These calculated values have been blurred a little, so none is exact

zinc-blende GaSb (F-43m), Si on Sb's site next to Si on Sb's site by approximate HSE → E_bind (neutral pair from neutral constituents, energy released on pairing) -0.2 eV
4H-SiC (P6₃mc), Be–Ga defect pair (Be_Si–Ga_Si) by approximate HSE → E_bind (Be_Si²⁻ + Ga_Si⁻ ⇌ (Be_Si-Ga_Si)³⁻, energy released on pairing) -0.83 eV
InGaZnO₄ (P2/m), Al–vacancy defect pair (Al_Ga–v_O), an ordered alloy by approximate HSE → E_bind (Al_Ga⁰ + v_O²⁺ ⇌ (Al_Ga-v_O)²⁺, energy released on pairing) -0.07 eV
monoclinic HfO₂, Ba–F defect pair (Ba_Hf–Fᵢ) by approximate HSE (remark: Ba_Hf–F_i can rearrange into a lower defect; the host may rearrange around Ba_Hf(0); F_i can rearrange into a lower defect) → E_bind (Ba_Hf⁰ + Fᵢ⁻ ⇌ (Ba_Hf-Fᵢ)⁻, energy released on pairing) 1.96 eV
monoclinic ZrO₂, vacancy–vacancy defect pair (v_O–v_O) by approximate HSE → E_bind (v_O²⁺ + v_O²⁺ ⇌ (v_O-v_O)⁴⁺, energy released on pairing) -0.29 eV
wurtzite GaN, C–Ca defect pair (C_N–Ca_Ga) by approximate HSE → E_bind (C_N⁺ + Ca_Ga⁺ ⇌ (C_N-Ca_Ga)²⁺, energy released on pairing) 2.13 eV
Si-I, As–Sb defect pair (As_Si–Sb_Si) by approximate HSE → E_bind (neutral pair from neutral constituents, energy released on pairing) 0.14 eV
corundum (Al₂O₃), Si–vacancy defect pair (Si_Al–v_Al) by approximate HSE (remark: Si_Al–v_Al(+2) can rearrange into a lower defect; the host may rearrange around Si_Al–v_Al(+2); Si_Al–v_Al can rearrange into a lower defect; the host may rearrange around v_Al(+1); v_Al can rearrange into a lower defect) → E_bind (Si_Al⁺ + v_Al⁺ ⇌ (Si_Al-v_Al)²⁺, energy released on pairing) 0.46 eV
beta-Ga2O3 (C2/m), Ge on Ga's site next to Sn on Ga's site by approximate HSE → E_bind (neutral pair from neutral constituents, energy released on pairing) -0.07 eV
2H-WS₂ (P6₃/mmc), C–vacancy defect pair (C_S–v_W) by approximate HSE → E_bind (Fermi level at the valence band maximum, energy released on pairing) 1.5 eV
anatase TiO₂ (I4₁/amd), N–N defect pair (N_O–N_O) by approximate HSE (remark: N_O–N_O(+8) has rearranged away from the named sites; N_O–N_O(+8) may not be converged; a level of N_O–N_O may be missing) → E_bind (N_O⁴⁺ + N_O⁴⁺ ⇌ (N_O-N_O)⁸⁺, energy released on pairing) -0.17 eV
HfSiO₄ (I4₁/amd), vacancy–vacancy defect pair (v_O–v_O) by approximate HSE → E_bind (neutral pair from neutral constituents, energy released on pairing) -0.14 eV
ZnTe (F-43m), Al on Zn's site next to a vacancy of Zn by approximate HSE → E_bind (neutral pair from neutral constituents, energy released on pairing) 2.5 eV
HfZrO4 (Pc), Mg on Hf's site next to a vacancy of O, an ordered alloy by approximate HSE → E_bind (Mg_Hf²⁻ + v_O²⁻ ⇌ (Mg_Hf-v_O)⁴⁻, energy released on pairing) -0.98 eV
cubic In₂O₃, N–H defect pair (N_O–Hᵢ) by approximate HSE (remark: N_O–H_i(+6) is lower with its parts further apart; N_O–H_i(+6) may not be converged; the host may rearrange around N_O–H_i(+6); N_O(+5) may not be converged) → E_bind (N_O⁵⁺ + Hᵢ⁺ ⇌ (N_O-Hᵢ)⁶⁺, energy released on pairing) -1.39 eV
MgO (Fm-3m), Al on Mg's site next to interstitial H by approximate HSE → E_bind (neutral pair from neutral constituents, energy released on pairing) 3.24 eV
2H-AlN, Ga–Zn defect pair (Ga_Al–Zn_Al) by approximate HSE → E_bind (Fermi level in the middle of the gap, energy released on pairing) 0.05 eV
C (Fd-3m), Al–H defect pair (Al_C–Hᵢ) by approximate HSE → E_bind (Al_C⁻ + Hᵢ⁺ ⇌ (Al_C-Hᵢ)⁰, energy released on pairing) 2.89 eV
zinc-blende ZnSe (F-43m), In on Zn's site next to a vacancy of Zn by approximate HSE → E_bind (neutral pair from neutral constituents, energy released on pairing) 2.23 eV
zinc-blende Si₀.₅Ge₀.₅, Ga–Sn defect pair (Ga_Si–Sn_Ge), an ordered alloy by approximate HSE (remark: Sn_Ge(0) can rearrange into a lower defect) → E_bind (Ga_Si⁻ + Sn_Ge⁰ ⇌ (Ga_Si-Sn_Ge)⁻, energy released on pairing) 0.03 eV
cubic Y2O3 (Ia-3), Al on Y's site next to N on O's site by approximate HSE → E_bind (Al_Y⁰ + N_O²⁺ ⇌ (Al_Y-N_O)²⁺, energy released on pairing) 1.45 eV
rhombohedral LaAlO3 (R-3c), N on O's site next to Si on Al's site by approximate HSE → E_bind (neutral pair from neutral constituents, energy released on pairing) 3.42 eV
h-BN, Be–C defect pair (Be_B–C_B) by approximate HSE → E_bind (Be_B⁻ + C_B⁺ ⇌ (Be_B-C_B)⁰, energy released on pairing) 1.32 eV
zincite (ZnO), Cu–Si defect pair (Cu_Zn–Si_Zn) by approximate HSE → E_bind (Fermi level at the valence band maximum, energy released on pairing) 0.58 eV